# Machine-learning estimates for possibly hypothetical materials (not calculations)

formula  symmetry  case  functional  remark  result
rhombohedral Cu3 F3 O4 P1  R3, rhombohedral  titanium on the copper site  ML-HSE  further charges may be stable  (0/−) thermodynamic transition level above the valence band edge 3.74 eV
monoclinic B6 O13 Rb1 Sr1 V1  P2$_1$/c, monoclinic  -  ML-r²SCAN  -  enthalpy of formation -2.69 eV/atom
tetragonal Co1 Ru1 Sb2 Sc1  I$\bar{4}$m2, tetragonal  -  ML-r²SCAN  -  predicted band-gap energy 0.00 eV
amorphous Al61Hf28La11 oxynitride with 15% N  -  -  ML-r²SCAN  a learned potential made the glass  ε(0) 14.2
Cd2RhO4  Pbam  (211) surface  ML-r²SCAN  -  workfunction 5.09 eV
Sr4In7Au21  P-3m1  (10-11) surface  ML-r²SCAN  -  surface energy σ 0.73 J m⁻²
rhombohedral Ac1 Dy3 S7 Si1  R$\bar{3}$, rhombohedral  -  ML-r2SCAN+rVV10  -  directionally averaged lattice thermal conductivity κ$_l$ at 300 K for a monoisotopic composition (Peierls–Boltzmann equation, r2SCAN) 1.27 W/m-K
cubic F6 K1 Mn1 Tl1  F$\bar{4}$3m, cubic  -  ML-r2SCAN+U  -  predicted band-gap energy 1.16 eV